Approximate values from a learned model:

[ML-DFT (r2SCAN)] Ag3Al2Au7 (space group P-1): Drude plasma energy ħΩ_p = 5.99 eV
[ML-DFT (r2SCAN)] amorphous Si27Te58Se15 (remark: a learned potential made the glass): εs = 10.9
[ML-r²SCAN with HSE06's shift] Zr0.62P0.27Bi0.11Ox glass (remark: a learned potential made the glass; this method failed a lab check): predicted Tauc band gap = 4.90 eV
[ML-r²SCAN+rVV10] tantalum ditelluride (20-1) on a copper dialuminide (110) substrate, coincidence cell 3 (remark: this method failed a lab check): separation work = 0.78 J/m2
[ML-r²SCAN+rVV10 with HSE06 band edges] chromium tribromide (0001)/strontium metaniobate (010) heterojunction: valence band offset Ev(film) − Ev(substrate) = 0.14 eV
[ML-DFT (r2SCAN)] Ni3O6Sc (space group R-3): mh = 3.7 mₑ
[ML-r²SCAN+rVV10] B2O6Rb3Y (space group Pnnm): mh = 2.59 mₑ
[ML-DFT (r2SCAN)] AsCdLaO (space group P4/nmm): static dielectric constant = 26.1
[ML-HSE06 + SOC] SiGe (25% Ge)/In0.3125Ga0.6875As0.5P0.5 heterostructure, strained to Si (001) (remark: this method failed a lab check): conduction band offset Ec(second layer) − Ec(first layer) = 0.25 eV
[ML-DFT (r2SCAN)] a-SiO2/a-HfO2 heterostructure with a ternary oxide interlayer of 75 cation% Eu and 25 cation% B (remark: a learned potential made the glass; this method failed a lab check; the HfO2 is largely crystalline): threshold voltage shift = -0.380 V
[ML-r²SCAN+rVV10 with HSE06 band edges] rhenium (0001) deposited on molybdenum trioxide (100): φBn = 0.40 eV
[ML-DFT (r2SCAN)] InN18P17Ti36 (space group P-6m2): shear modulus = 121 GPa
[ML-DFT (r2SCAN)] Eu2N2S3Zr2 (space group C2/m): shear modulus = 55 GPa
[ML-DFT (r2SCAN)] GeHf2O6 (space group P-1) (remark: without LO-TO splitting): maximum zone-center phonon frequency (no LO-TO splitting) = 860 cm^-1
[ML-r²SCAN+rVV10] Rb2AgHCl6 (space group P21/c): electron band mass = 1.22 mₑ
[ML-GW (G0W0@r²SCAN)] CsSi3As3 (space group Pbam): predicted energy gap = 2.17 eV
[ML-DFT (r2SCAN)] LiBa4Ru3O12 (space group P63mc): electron band mass = 7.8 mₑ
[ML-DD-r²SCANH with spin-orbit coupling] C3CdN3RbS3 (space group P21/c): predicted energy gap = 6.02 eV
[ML-DFT (r2SCAN)] Nb3Ga on ZnS(001): interfacial energy = 0.32 J/m2
[ML-DFT (r2SCAN)] Co2Y (space group Fd-3m) (remark: without LO-TO splitting): maximum zone-center phonon frequency (no LO-TO splitting) = 242 cm^-1
[ML-HSEsol] Ga4Se4Si (space group I-4) (remark: without LO-TO splitting): maximum zone-center phonon frequency (no LO-TO splitting) = 414 cm^-1
[ML-hybrid DFT (HSE06)] amorphous Si0.81Mg0.19O1.81 (remark: a learned potential made the glass): predicted Eg including tail states = 5.69 eV
[ML-r²SCAN+rVV10] C6H8N2O2S2 (space group P21/c): predicted energy gap = 3.11 eV
[ML-DFT (r2SCAN)] ThTi7ReNi6B6Ru (space group I4/mmm), (104) surface: γ_surf = 2.51 J/m2
[ML-DFT (r2SCAN)] elemental rhodium, isolated Ni impurity: ΔH_sol (elemental solute reference) = 0.16 eV
[ML-r²SCAN+rVV10] Cu2PbS2(011) slab (space group Pnma): ionization energy = 4.25 eV
[ML-r²SCAN+rVV10 with HSE06 band edges] P63mc MoN(10-10) on P63/m Si3N4(0001) (remark: this method failed a lab check): φBn = 4.01 eV
[ML-r²SCAN+rVV10] amorphous Zn0.57Si0.29In0.14O1.36 (remark: a learned potential made the glass): elastic modulus (E) = 87 GPa
[ML-r²SCAN+rVV10] LiBrO4·3H2O (space group P63mc) (remark: without LO-TO splitting): maximum zone-center phonon frequency (no LO-TO splitting) = 3766 cm^-1
[ML-hybrid DFT (HSE06)] K3NO3PRb(110) slab (space group P213), from the bulk band edges: ionization energy = 3.18 eV
[ML-DFT (r2SCAN)] BaBi3Ir(230) slab (space group Pmn21): γ_surf = 0.50 J/m2
[ML-r²SCAN+rVV10] PaSeO (space group P3m1): isotropic average of the lattice thermal conductivity tensor at 300 K without isotopic disorder (phonon Boltzmann equation, r2SCAN meta-GGA) = 9.3 W m-1 K-1